Surrogate-model predictions (not simulated directly).

hexagonal CaIn₂P₂(0001) deposited on M'-type GdTaO₄(010) by ML-r2SCAN+rVV10 (remark: this method failed a lab check) => work of separation 0.7 J/m2
P2/c ZnWO4(010) on P-31m Li2ZrF6(10-10) by ML-r2SCAN+rVV10 (remark: this method failed a lab check) => work of separation 0.6 J/m2
trigonal MgCl₂(0001) deposited on hexagonal Ti₂AlC(0001) by ML-r2SCAN+rVV10 (remark: this method failed a lab check) => work of separation 0.7 J/m2
cubic ZnTe(110) deposited on tetragonal SnO₂(110) by ML-r2SCAN+rVV10 (remark: this method failed a lab check) => work of separation 0.8 J/m2
cubic LiBr(100) deposited on hexagonal YSF(0001) by ML-r2SCAN+rVV10 (remark: this method failed a lab check) => work of separation 0.6 J/m2
B1 KF(100) deposited on t-HfO₂(101) by ML-r2SCAN+rVV10 (remark: this method failed a lab check) => work of separation 0.5 J/m2
TiO₂(100) (P4₂/mnm) deposited on trigonal SrSb₂O₆(112̄0), coincidence cell 2 by ML-r2SCAN+rVV10 (remark: this method failed a lab check) => work of separation 1.3 J/m2
Pnma SrRuO3(010) on Ima2 Ca2Al2O5(110) by ML-r2SCAN+rVV10 (remark: this method failed a lab check) => work of separation 2.2 J/m2